* ErBi on Si(001), with segregated Bi: ML-r2SCAN interfacial energy γ 0.92 J m-2
* BaSrCa<sub>2</sub>Te<sub>4</sub> [#10]: ML-r2SCAN and r2SCAN+rVV10 high-frequency relative permittivity 5.63